Estimates, from a fitted model

ML-estimated band gap [electron-volts]:
NaHo7Ge7O25: 5.36
AgB3P2S10: 2.77
Zn0.98Cd0.02SiAs2: 1.86
BaLuZn2N3: 1.81
Mg0.34Mn0.66SiN2: 3.71
CdGa4As4Se: 1.29
ZnCd3(SCl2)2: 3.27
Sc4TiSe4O4: 0.26
ScPt0.25Ni0.75Sb: 0.23
Cr3(NO3)2: 2.23
ZnCdSi2As4: 1.74
Sc0.8Ga0.2N: 1.94
Pd0.85Ba0.15SO4: 2.26
H4PtB2Cl2: 4.16
BaSi2S5 (Fd-3m): 4.00
CoCl3: 2.27
LuLaS3: 2.27
Ce(CuS)3: 1.27
GeLi2Se4Sr: 2.54
LiGa2Cl3O11: 6.56
Cs4TiSe4 (C2/m): 2.46
AlCoI4: 2.54
Sr2Ni0.85Zn0.15TeO6: 3.88
Ba5SeS4: 3.53
Rb2Sr2Se3 (Pnma): 3.06
Na2Se0.95S0.05: 2.06
Al3MoP3O15: 3.70
In0.15Ga0.85CuS2: 2.26
O4.95S0.05V2: 2.17
Ce4TaFeO10: 2.17
Ag2PdCl6: 1.46
MgFe0.02Zn1.98N2: 1.95